Learned estimates of DFT results for real and hypothetical materials (not simulated directly):

Calculations on a neutral O vacancy in Ta2O (P-31m) (O-rich) with ML-r2SCAN meta-GGA yield a change of net moment of 0.0 μB.
Calculations on a neutral Sc monovacancy in Sc2N (P-3m1, trigonal) (Sc-rich) with ML-r2SCAN meta-GGA yield a change of net moment of 1.0 μB.
Calculations on a neutral P vacancy in Zr2AcP (P63/mmc) (P-rich) with ML-r2SCAN meta-GGA yield a change of net moment of 0.0 μB.
Calculations on a neutral B vacancy in Mo2TaB2 (Cmmm) (B-rich) with ML-r2SCAN meta-GGA yield a change of net moment of 0.0 μB.
Calculations on a neutral Mg monovacancy in Mg16V16PC7 (P2, monoclinic) (Mg-rich) with ML-r2SCAN meta-GGA yield a change of net moment of 0.0 μB.
With ML-r2SCAN meta-GGA, we obtain for a neutral Cu vacancy in MnCu (R-3m) (Cu-rich) a change of net moment of 0.3 μB.
Calculations on a neutral O monovacancy in KTc(SO4)2 (R-3, rhombohedral) (O-rich) with ML-r2SCAN meta-GGA yield a change of net moment of 0.0 μB.
With ML-r2SCAN meta-GGA, we obtain for a neutral Si monovacancy in Ti2Co3Si (P63/mmc, hexagonal) (Si-rich) a change of net moment of 0.0 μB.
Calculations on a neutral C monovacancy in Ti6GaGeC8 (P21/c, monoclinic) (C-rich) with ML-r2SCAN meta-GGA yield a change of net moment of 0.0 μB.
Calculations on a neutral Sr monovacancy in Sr3Ni2Ga7 (R-3m, rhombohedral) (Sr-rich) with ML-r2SCAN meta-GGA yield a change of net moment of 0.0 μB.
With ML-r2SCAN meta-GGA, we obtain for a neutral O vacancy in FeZn2WO6 (Cmcm) (O-rich) a change of net moment of 0.0 μB.
With ML-r2SCAN+U, we obtain for a neutral F monovacancy in Ra3YFe4F18 (I41/amd, tetragonal) (F-rich) a change of net moment of 0.6 μB.
Calculations on a neutral Ru vacancy in Ru2FePd (Fm-3m) (Ru-rich) with ML-r2SCAN meta-GGA yield a change of net moment of 0.0 μB.
Calculations on a neutral Ni monovacancy in NiCr2Te4 (Fd-3m, cubic) (Ni-rich) with ML-r2SCAN+rVV10 yield a change of net moment of 0.1 μB.
Calculations on a neutral P monovacancy in BaV2P2 (I4/mmm, tetragonal) (P-rich) with ML-r2SCAN+rVV10 yield a change of net moment of 0.0 μB.
With ML-r2SCAN+U, we obtain for a neutral Fe vacancy in Ba2FeO4 (I4/mmm) (Fe-rich) a change of net moment of -5.5 μB.
With ML-r2SCAN+rVV10, we obtain for a neutral Hg monovacancy in Mg2HgSnTe4 (I-42m, tetragonal) (Hg-rich) a change of net moment of 0.0 μB.
With ML-r2SCAN meta-GGA, we obtain for a neutral Mg monovacancy in Mg2CrTaN4 (P2/m, monoclinic) (Mg-rich) a change of net moment of 0.0 μB.
Calculations on a neutral O vacancy in GaMoO3 (P21/m) (O-rich) with ML-r2SCAN+U yield a change of net moment of 0.0 μB.
With ML-r2SCAN meta-GGA, we obtain for a neutral Sc monovacancy in ScNi5 (P63mc, hexagonal) (Sc-rich) a change of net moment of 2.1 μB.
With ML-r2SCAN meta-GGA, we obtain for a neutral O vacancy in BaSi(PO4)2 (C2/m) (O-rich) a change of net moment of 0.0 μB.
With ML-r2SCAN meta-GGA, we obtain for a neutral Nb vacancy in AlNbO4 (I41/a) (Nb-rich) a change of net moment of 1.1 μB.
Calculations on a neutral lattice vacancy in As (P3121, trigonal) (As-rich) with ML-r2SCAN+rVV10 yield a change of net moment of 0.6 μB.
With ML-r2SCAN meta-GGA, we obtain for a neutral Al vacancy in La3NiAlSe7 (P63) (Al-rich) a change of net moment of 1.0 μB.